Estimated by a model fitted to DFT

m-hafnia, pair made of sodium at an interstitial site and a lithium atom occupying a hafnium lattice site by surrogate HSE → Eb (Li_{Hf}^0 + Na_{i}^+1 ⇌ (Li_{Hf}–Na_{i})^+1, positive if bound) 1 eV
4H-SiC (space group P63mc), Sn on C's site next to Ti on Si's site by estimated HSE → Eb (Sn_{C}^+1 + Ti_{Si}^0 ⇌ (Sn_{C}–Ti_{Si})^+1, positive if bound) 0.79 eV